| Compound | Symmetry | System | Theory | Remark | Result |
|---|---|---|---|---|---|
| BiOF | P4/nmm | neutral O-site vacancy (V_O), oxygen chemical potential at its upper limit | ML-r2SCAN | - | defect formation enthalpy ΔHf 4.3 eV |
| Cd3BeSe4 | P-43m | Br substitutional on Se (Br_Se) | ML-r2SCAN+rVV10 with HSE06 band edges | further charges may be stable | (0/+1) donor level above the valence band 2.1 eV |